Formula & Space group & Case & Theory & Remark & Result \\
\hline
Zn in hcp Co at 550 K & - & - & ML-r²SCAN & - & ΔG$_{seg}$ (bulk → GB) -0.1 eV \\
NbZn$_{3}$ on a 6H-SiC(000-1) substrate & - & - & ML-r²SCAN & - & interfacial energy σ 1.7 J/m2 \\
CdSe & F-43m & I$_{Se}$ center & ML-DD-RSH-CAM & further charges may be stable & charge-state transition level (0/1+) referenced to the VBM 2.0 eV \\
YMgCu$_{4}$ & F-43m & - & ML-r²SCAN & - & plasma energy 4.8 eV \\
amorphous Hf74Si26 oxide & - & - & ML-r²SCAN & a learned potential made the glass & low-frequency dielectric constant 14 \\
amorphous Si70Al18Ta12 oxynitride with 15% N & - & - & ML-r²SCAN & a learned potential made the glass & formation energy per atom (ΔE$_{f}$) -2.6 eV per atom \\
Rh(001) on YAlO3(001) (orthorhombic perovskite structure) & - & - & ML-r2SCAN+rVV10 with HSE06 band edges & - & Schottky barrier Φ$_{n}$ 3.9 eV \\
a-Si$_{0.7}$P$_{0.3}$O$_{2.15}$/3C-SiC interface & - & - & ML-r2SCAN with hybrid band edges & a learned potential made the glass; this method failed a lab check & conduction band offset (barrier for electrons) 3.8 eV \\
KNaLaBiO$_{4}$ & Pmm2 & - & ML-r2SCAN+rVV10 & without LO-TO splitting & highest Γ-point phonon frequency 532 cm⁻¹ \\
BaLaAgF6 & P-31c & - & ML-r²SCAN & - & effective mass of electrons 0.7 mₑ \\
lanthanum oxyorthosilicate (100)/tribarium silicate (112) & - & - & ML-r2SCAN+rVV10 with HSE06 band edges & - & E$_{v}$(La$_{2}$SiO$_{5}$) - E$_{v}$(Ba$_{3}$SiO$_{5}$) -1.6 eV \\
Cu$_{3}$Au(111)/K2NiF4-type strontium orthotitanate (001) interface & - & - & ML-r2SCAN+rVV10 with HSE06 band edges & - & Schottky barrier Φ$_{n}$ 1.0 eV \\
Ta$_{2}$Se on an aluminum nitride (000-1) substrate & - & - & ML-r²SCAN & - & interfacial energy σ 1.6 J/m2 \\
Ru3Nb on amorphous ZrO2 & - & - & ML-r²SCAN & a learned potential made the glass & unrelaxed W$_{sep}$ 2.6 J/m2 \\
CaBeSO & C2/c & - & ML-r2SCAN+U & - & E$_{form}$ -2.4 eV per atom \\
Mn$_{2}$Ru$_{3}$Al$_{3}$ & Pmmm & (001) face & an ML model of the study of adsorption in HSE06 (starting from r2SCAN's structures) & - & hybrid-DFT (HSE06) adsorption energy for *F -1.1 eV \\
Pd$_{2}$B on a diamond(110) substrate & - & - & ML-r²SCAN & - & interfacial energy σ 4.2 J/m2 \\
Ga$_{5}$TaC$_{5}$ & C2/m & - & ML-r²SCAN & - & estimated energy gap 0.0 eV \\
BaV$_{4}$C$_{4}$ & Cmcm & - & ML-r²SCAN & - & estimated energy gap 0.0 eV \\
MgZn2N2 & P-3m1 & Ga on Zn's site & ML-r2SCAN with HSE06 band edges & further charges may be stable & charge-state transition level (1−/0) referenced to the VBM 1.6 eV \\
Cu2MnGaS4 & I-4 & - & ML-r2SCAN+rVV10 & without LO-TO splitting & highest Γ-point phonon frequency 352 cm⁻¹ \\
melt-quenched amorphous In$_{2}$O$_{3}$–SnO$_{2}$–ZnO (33.3 mol% In$_{2}$O$_{3}$, 40 mol% SnO$_{2}$, 26.7 mol% ZnO) & - & - & ML-r2SCAN+rVV10 & a learned potential made the glass & formation energy per atom (E$_{form}$) -1.7 eV per atom \\
BeTa$_{2}$SiO$_{8}$ & I-4m2 & temperature: 300 & ML-r²SCAN & - & isotropic average of the lattice thermal conductivity tensor at room temperature without isotopic disorder (phonon Boltzmann equation, r2SCAN meta-GGA) 13 W m-1 K-1 \\
melt-quenched amorphous (TeO$_{2}$)$_{0.55}$(BaO)$_{0.38}$(WO$_{3}$)$_{0.07}$ & - & - & ML-r2SCAN+rVV10 & a learned potential made the glass & formation energy per atom (E$_{form}$) -2.0 eV per atom \\